To the reader: each result here is what a machine-learned model estimates the named functional would give, not a calculation or measurement. Some random noise has been added.

Property: segregation energy (energy change on moving the dopant from inside the semiconductor to its most stable interface site); system: the Ga_Si substitutional defect at the interface of Si(111) with an overlayer of Ni2B (relaxed from COD 1511265) (remark: an idealized interface); ML-estimated r2SCAN value: about -0.9 eV.
Density functional theory with ML-estimated r2SCAN puts the dopant segregation energy for substitutional Zn at the plane of contact between Nb5Si3 and Ge(111) (remark: an idealized interface) at about -0.9 eV.
The table lists the ML-estimated r2SCAN bulk-to-interface segregation energy for a single Ni interstitial placed at the amorphous La2O3-on-Si(001) interface (remark: an idealized interface; a learned potential made the glass) as 0.0 eV.
The ML-estimated r2SCAN value of the segregation energy (minimum dopant energy over interface sites minus its energy within the semiconductor) for a single S atom replacing Ge at the interface between Lu3Si5 (AlB2 type with ordered vacancies) and Ge(110) (remark: an idealized interface) is -2.5 eV.
For interstitial Cr at the buried interface of CaPb3 (relaxed from COD 5910096)-covered Si(001) (remark: an idealized interface), we find the ML-estimated r2SCAN segregation energy (negative when the best interface site is more stable than a site inside the semiconductor) to be -1.1 eV.
The ML-estimated r2SCAN value of the interface segregation energy (referenced to the dopant inside the semiconductor, negative if the best interface site attracts it) for substitutional In on the Ge site at the Ge(110) face beneath a layer of Re (remark: an idealized interface) is -0.68 eV.
Turning to the Nb interstitial placed at the PdGe-on-Si(001) interface (remark: an idealized interface), the ML-estimated r2SCAN segregation energy (best interface site versus semiconductor bulk, negative values favour pile-up) amounts to -1.88 eV.
In the ML-estimated r2SCAN description of a single Co interstitial placed at the amorphous La0.6Al0.4O1.5-on-Ge(001) interface (remark: an idealized interface; a learned potential made the glass), the segregation energy (final minus initial energy as the dopant leaves the semiconductor interior for the best interface site) is -0.6 eV.
The ML-estimated r2SCAN value of the segregation energy for Fe at an interstitial site sitting between the Pd2Si film and the Ge(111) surface (remark: an idealized interface) is -1.7 eV.
Within the ML-estimated r2SCAN approximation, the bulk-to-interface transfer energy (dopant energy at the best interface site minus that in the semiconductor) for a single S atom replacing Si at the Rh3Se8 (relaxed from COD 9008145)/Si(001) interface (remark: an idealized interface) takes the value -3.10 eV.
